Surrogate-model predictions for known or invented materials.

Compound  Space group  Method  Atomization energy per atom with SOC [eV per atom]
Na4I3Cl  Cmm2, no. 35  ML-r2SCAN+rVV10  2.74